None of the values below was calculated or measured; each is a machine-learned estimate of what the named method would yield. Some random noise has been added.

If you need the bulk-to-interface segregation energy for the B_Ge substitutional defect at the junction of Ni2P (relaxed from COD 1537576) and Ge (001) (remark: an idealized interface), ML-DFT (r2SCAN) gives about -0.6 eV.
ML-DFT (r2SCAN) puts the segregation energy (best interface site versus semiconductor bulk, negative values favour pile-up) for the Au interstitial at the Si (001) face beneath a layer of VRh (remark: an idealized interface) at about -2.8 eV.
Note on the Cu interstitial at the interface between Ti3Cu4 (relaxed from COD 1525233) and Ge (001) (remark: an idealized interface): bulk-to-interface segregation energy with ML-DFT (r2SCAN) is -1.6 eV.
Within ML-DFT (r2SCAN), the segregation energy per atom (most stable interface position minus a position inside the semiconductor) for the La/Si (111) interface with the Al interstitial (remark: an idealized interface) comes to -3.43 eV.
For the energy of segregation (dopant at the optimal interface site minus dopant in the semiconductor) of a single W interstitial sitting between the TiB2 film and the Si (111) surface (remark: an idealized interface), ML-DFT (r2SCAN) yields -2.8 eV.
Going by ML-DFT (r2SCAN), the dopant segregation energy (positive if the dopant prefers the semiconductor interior to every interface site) for a-In0.8Nb0.2O1.7 on Si (001) with the Co_i defect at the interface (remark: an idealized interface; a learned potential made the glass) should be about -1.0 eV.
